Estimated by a model fitted to DFT

surrogate r²SCAN+rVV10 predicts that P21/c MoO2(100) on P4/nmm ZrSiS(001) has a work of separation of 0.55 J/m².

surrogate r²SCAN+rVV10 predicts that Sn(100) [I41/amd]/BaNbO3(110) [Pm-3m] has a work of separation of 0.94 J/m².

surrogate r²SCAN+rVV10 predicts that C(100) [Fd-3m]/OsAl2(001) [I4/mmm] has a work of separation of 2.84 J/m².

surrogate r²SCAN+rVV10 predicts that Sn(110) [I41/amd]/C(100) [Fd-3m] (remark: this method failed a lab check: work of separation) has a work of separation of 3.15 J/m².

surrogate r²SCAN+rVV10 gives I4/m Ti5Se4(100) on Fm-3m Rb2Se(110) (remark: this method failed a lab check: work of separation) a work of separation of 0.56 J/m².

surrogate r²SCAN+rVV10 predicts that Nb2B3(010) [Cmcm]/ScPt(110) [Pm-3m] has a work of separation of 3.41 J/m².

surrogate r²SCAN+rVV10 predicts that the Ti2N(101)/Re(0001) interface (remark: this method has passed no lab check, and failed one on pairs that react) has a work of separation of 3.87 J/m².

surrogate r²SCAN+rVV10 gives Mo3Ga(100) [Pm-3n]/TeO3(01-12) [R-3c] (remark: this method failed a lab check: work of separation) a work of separation of 6.06 J/m².